Surrogate-model predictions

With surrogate r²SCAN+rVV10, we obtain for a TaB (111)/YGe (010) stack a work of separation of 3 J/m².

With surrogate r²SCAN+rVV10, we obtain for I4/mcm Co2B(101) on Fm-3m Rb2S(110) (remark: this method failed a lab check: work of separation) a work of separation of 0.9 J/m².

Calculations on a Cu3Al (021)/TiAl (110) stack with surrogate r²SCAN+rVV10 yield a work of separation of 3.2 J/m².

Calculations on a Pt2Ge (10-10)/K2PtCl6 (100) stack with surrogate r²SCAN+rVV10 (remark: this method failed a lab check: work of separation) yield a work of separation of 0.4 J/m².

Calculations on R-3m Bi3Se4(0001) on Im-3m Ta(110) with surrogate r²SCAN+rVV10 yield a work of separation of 3.4 J/m².

With surrogate r²SCAN+rVV10, we obtain for a Bi4Te3 (10-14)/K2O (111) stack a work of separation of 0.3 J/m².

With surrogate r²SCAN+rVV10, we obtain for a Ta5Si3 (110)/HfS3 (001) stack (remark: this method failed a lab check: work of separation) a work of separation of 3.1 J/m².

Calculations on a BaZnO2 (10-10)/InSe (0001) (P6_3/mmc) stack with surrogate r²SCAN+rVV10 yield a work of separation of 0.4 J/m².

Calculations on a Nb3Se4 (11-20)/RhSi (111) stack with surrogate r²SCAN+rVV10 yield a work of separation of 1.4 J/m².

With surrogate r²SCAN+rVV10, we obtain for an IrGe (001)/AuSn (10-10) stack a work of separation of 2.2 J/m².

With surrogate r²SCAN+rVV10, we obtain for La(111) on NaF(110) (rock salt structure) (remark: this method failed a lab check: a work of adhesion's change between two substrates) a work of separation of 0.8 J/m².

Calculations on a MgSe (100)/ZnAs2 (100) stack with surrogate r²SCAN+rVV10 yield a work of separation of 0.4 J/m².

With surrogate r²SCAN+rVV10, we obtain for a HfRu (100)/SmSI (0001) stack (remark: this method failed a lab check: work of separation) a work of separation of 1 J/m².

With surrogate r²SCAN+rVV10, we obtain for a Ga (111)/NiS (11-20) stack a work of separation of 1.5 J/m².

Calculations on a Cr3Si (111)/NaF (100) stack with surrogate r²SCAN+rVV10 (remark: this method failed a lab check: work of separation) yield a work of separation of 0.9 J/m².

With surrogate r²SCAN+rVV10, we obtain for a Bi2O3 (010)/FeF2 (101) stack a work of separation of 0.7 J/m².